{"compound": "In6IrSb2", "space_group": "P-62m, #189", "method": "ML-DFT-r2SCAN", "interband ε2 (0.5 eV)": 85}